Machine-learning estimates, not calculations

surrogate r2SCAN+rVV10 run on ScTaO4 (110)/cubic GeTe (110) interface finished: work of separation = 0.43 J/m²
surrogate r2SCAN+rVV10 run on AlF3 (01-12)/Ag2BaGeS4 (001) interface finished: work of separation = 0.86 J/m²
surrogate r2SCAN+rVV10 run on I4/mcm Zr2Si(211) on Fm-3m Au(110) finished: work of separation = 3.33 J/m²
surrogate r2SCAN+rVV10 run on Ru2Si (100)/Pd3Te2 (010) interface finished: work of separation = 3.39 J/m²
surrogate r2SCAN+rVV10 run on Rb2PtS2 (001)/CdO (100) interface finished: work of separation = 0.42 J/m²
surrogate r2SCAN+rVV10 run on In (110)/MoP (10-11) interface finished: work of separation = 2.36 J/m²
surrogate r2SCAN+rVV10 run on hexagonal NbN (10-10)/PbZrO3 (001) interface (remark: this method failed a lab check: work of separation) finished: work of separation = 1.85 J/m²
surrogate r2SCAN+rVV10 run on MoSi2 (101)/Na3OCl (110) interface (remark: this method failed a lab check: work of separation) finished: work of separation = 1.35 J/m²
surrogate r2SCAN+rVV10 run on PrMg (100)/Cu3TaTe4 (100) interface (remark: this method failed a lab check: work of separation) finished: work of separation = 1.63 J/m²
surrogate r2SCAN+rVV10 run on Pm-3m ScRh3(100) on I4/mmm TiGa3(001) finished: work of separation = 5.65 J/m²
surrogate r2SCAN+rVV10 run on Pt (100)/Ti2N (111) interface finished: work of separation = 5.91 J/m²
surrogate r2SCAN+rVV10 run on P4mm PbTiO3(100) on I41/amd ThCl4(100) finished: work of separation = 0.24 J/m²